These calculated values have been blurred a little, so none is exact

- hafnium oxide (No. 29), pair made of a N-on-O substitution and a Ta-on-Hf substitution: approximate HSE complex binding energy (positive means attraction) for N<sub>O</sub><sup>-</sup> + Ta<sub>Hf</sub><sup>0</sup> -> (N<sub>O</sub>–Ta<sub>Hf</sub>)<sup>-</sup> 0.2 eV
- 4H-silicon carbide, pair made of a C antisite on the Si site and a vanadium-on-Si substitution: approximate HSE complex binding energy (positive means attraction) for C<sub>Si</sub><sup>0</sup> + vanadium<sub>Si</sub><sup>+</sup> -> (C<sub>Si</sub>–vanadium<sub>Si</sub>)<sup>+</sup> 0.41 eV
- gallium nitride, pair made of a P-on-N substitution and the N self-interstitial: approximate HSE complex binding energy (positive means attraction) for P<sub>N</sub><sup>0</sup> + N<sub>i</sub><sup>-</sup> -> (P<sub>N</sub>–N<sub>i</sub>)<sup>-</sup> 0.15 eV
- aluminum nitride, pair made of an O-on-N substitution and a Zr-on-Al substitution: approximate HSE (2-/-) CTL above the VBM 5.56 eV
- α-Al2O3 (R-3c), C on O's site next to N on O's site: approximate HSE complex binding energy (positive means attraction) for C<sub>O</sub><sup>2+</sup> + N<sub>O</sub><sup>0</sup> -> (C<sub>O</sub>–N<sub>O</sub>)<sup>2+</sup> 3.23 eV